# ML estimates for known or invented materials

With ML-r2SCAN meta-GGA, we obtain for amorphous Si$_{26.2}$Ta$_5$Ti$_{4.2}$O$_{47.1}$N$_{17.4}$ (remark: a learned potential made the glass) an estimated energy gap including band tails of 2.16 eV.
With ML-HSE06 hybrid DFT, we obtain for amorphous Si-Ta-Sc-O (cation ratio Si:Ta:Sc = 55:38:7) (remark: a learned potential made the glass) an estimated energy gap including band tails of 5.10 eV.
With ML-r2SCAN meta-GGA, we obtain for amorphous Si-Al-La-O (cation ratio Si:Al:La = 62:29:9) (remark: a learned potential made the glass) an estimated energy gap including band tails of 4.34 eV.
Calculations on amorphous germanium-arsenic-tellurium-sulfur (15 at.% Ge, 6 at.% As, 60 at.% Te and 19 at.% S) with ML-r2SCAN+D3 (remark: a learned potential made the glass) yield an estimated electronic band gap ignoring tail states of 1.09 eV.
With ML-HSE06 hybrid DFT, we obtain for amorphous germanium-silicon-antimony (25 at.% Ge, 7 at.% Si and 68 at.% Sb) (remark: a learned potential made the glass) an estimated electronic band gap ignoring tail states of 1.28 eV.
With ML-r2SCAN meta-GGA, we obtain for amorphous Si71Ta19Al10 oxynitride with 19% N (remark: a learned potential made the glass) an estimated energy gap including band tails of 2.74 eV.
Calculations on amorphous gallium-germanium-selenium-sulfur (5 at.% Ga, 18 at.% Ge, 5 at.% Se and 72 at.% S) with ML-r2SCAN+D3 (remark: a learned potential made the glass) yield an estimated electronic band gap ignoring tail states of 2.13 eV.
With ML-HSE06 hybrid DFT, we obtain for amorphous Al39La34As27 oxide (remark: a learned potential made the glass) an estimated energy gap including band tails of 5.20 eV.
Calculations on amorphous Mg-La-Sr-O (cation ratio Mg:La:Sr = 44:35:21) with ML-HSE06 hybrid DFT (remark: a learned potential made the glass) yield an estimated energy gap including band tails of 4.46 eV.
With ML-r2SCAN meta-GGA, we obtain for amorphous Si$_{25.2}$Al$_{8.8}$Sr$_{2.6}$O$_{58.4}$N$_{5.1}$ (remark: a learned potential made the glass) an estimated energy gap including band tails of 4.06 eV.
Calculations on amorphous Si88Mg12 oxynitride with 6% N with ML-HSE06 hybrid DFT (remark: a learned potential made the glass) yield an estimated energy gap including band tails of 5.22 eV.
Calculations on amorphous Si$_{19.2}$Y$_{15.5}$Ti$_{2.2}$O$_{56.7}$N$_{6.3}$ with ML-HSE06 hybrid DFT (remark: a learned potential made the glass) yield an estimated energy gap including band tails of 4.14 eV.